NaSbO3/Ba0.5Pb0.5HfO3 on PbGeO3(001) by an ML model of a dielectric-dependent hybrid + SOC (remark: this method failed a lab check) => conduction band discontinuity ΔE_c (positive if higher in Ba0.5Pb0.5HfO3) 1.65 eV
IrO2(100) on an AgAlS2(101) substrate by ML-r²SCAN+rVV10 with HSE06 band edges (remark: this method failed a lab check) => Schottky barrier Φ_n 2.22 eV
glassy Nb18.5Ti8.8Zr3O69.7 by ML-r2SCAN meta-GGA (remark: a learned potential made the glass) => static relative permittivity ε_r 25.9
tetragonal Ba2MnMoO6(2 3 1) (I4/m, tetragonal), from the bulk band edges by ML-r²SCAN+U => ionization potential (IP) 4.22 eV
hexagonal CaPd2Zn(10-12) (P63/mmc, hexagonal) by ML-r2SCAN meta-GGA => WF 3.52 eV
rhombohedral Ag6InF12 (R-3, rhombohedral) by ML-r2SCAN meta-GGA => bulk modulus K 65 GPa
hexagonal Mg2SeS (P63/mmc, hexagonal) by an ML model of an optimally tuned hybrid with spin-orbit coupling => estimated band gap 3.85 eV
rhombohedral Ba4O3S (R-3m, rhombohedral) by ML-r²SCAN+rVV10 (remark: without LO-TO splitting) => highest-frequency Γ mode without LO–TO splitting 369 cm-1
monoclinic NiCo2SiO5 (C2/m, monoclinic) by ML-HSE06, on the structure from r²SCAN+U => optical permittivity ε_opt 3.69
amorphous P0.8Nd0.2O1.67N0.42 on GaN by ML-r²SCAN with hybrid band edges (remark: a learned potential made the glass; this method failed a lab check; 4f levels left out) => conduction band discontinuity ΔE_c (positive if higher in P0.8Nd0.2O1.67N0.42) 4.00 eV
triclinic Tm2SiO5 (P-1, triclinic), Al_i defect by an ML model of the study of a defect (r²SCAN, against HSE06's band edges) (remark: further charges may be stable) => defect formation energy E_f (E_F at midgap, most favorable chemical potentials) 1.77 eV
trigonal Cs3KCu2Cl8 (P-3m1, trigonal) by ML-r²SCAN+U+rVV10 => effective mass of holes 9.2 mₑ
rhombohedral Ti4CN (R-3m, rhombohedral) by ML-r2SCAN meta-GGA => G-modulus 63 GPa
glassy Sn25.8Al5.9In3.1O65.2 by ML-r²SCAN+rVV10 (remark: a learned potential made the glass) => Young modulus 134 GPa
tetragonal CaFH3(1 0 0) (I4/mmm, tetragonal) by ML-r²SCAN+rVV10 => E_surf 0.48 J m-2
rhombohedral Ca5Ga6Sn2Au6 (R-3m, rhombohedral) by ML-r2SCAN meta-GGA => estimated band gap 0.00 eV